ML estimates for materials that may not exist

Within ML-r2SCAN, an amorphous SiO2/HfO2 gate stack with 75% Mo–25% P oxide dipole layer (remark: a learned potential made the glass; this method failed a lab check; the HfO2 is largely crystalline) is found to have a Vth change of -0.29 V.

Within ML-r2SCAN, an amorphous SiO2/HfO2 gate stack with 75% Li–25% Al oxide dipole layer (remark: a learned potential made the glass; this method failed a lab check; the HfO2 is largely crystalline) is found to have a Vth change of -0.67 V.

an amorphous SiO2/HfO2 gate stack with 75% Te–25% In oxide dipole layer was studied in ML-r2SCAN (remark: a learned potential made the glass; this method failed a lab check; the HfO2 is largely crystalline), where its Vth change equals -0.68 V.

an amorphous SiO2/HfO2 gate stack with 75% Ra–25% Gd oxide dipole layer was studied in ML-r2SCAN (remark: a learned potential made the glass; this method failed a lab check; the HfO2 is largely crystalline), where its Vth change equals -0.97 V.

amorphous SiO2/HfO2 with an oxide layer of 75% Zr and 25% Sr was studied in ML-r2SCAN (remark: a learned potential made the glass; this method failed a lab check; the HfO2 is largely crystalline), where its Vth change equals -0.42 V.

amorphous SiO2/HfO2 with an oxide layer of 75% Ba and 25% Sm was studied in ML-r2SCAN (remark: a learned potential made the glass; this method failed a lab check; the HfO2 is largely crystalline), where its Vth change equals -1.19 V.

amorphous SiO2/HfO2 with an oxide layer of 50% Sc and 50% V was studied in ML-r2SCAN (remark: a learned potential made the glass; this method failed a lab check; the HfO2 is largely crystalline), where its Vth change equals -0.16 V.

a-SiO2/AcO_x/a-HfO2 (3.6×10¹⁴ Ac atoms/cm² in the interlayer) was studied in ML-r2SCAN (remark: a learned potential made the glass; this method failed a lab check; the HfO2 is largely crystalline), where its Vth change equals -0.60 V.